Surrogate-model predictions

When Mg on the Zr site complexed with a Zr monovacancy in m-ZrO2 is calculated with surrogate HSE06 (remark: shallow levels aren't counted), the (4−/6−) transition level above the valence band is 2.62 eV.
When Ga on Hf's site next to interstitial H in HfZrO4 (Pc) (an ordered alloy) is calculated with estimated HSE06 (remark: shallow levels aren't counted), the (0/2−) transition level above the valence band is 4.23 eV.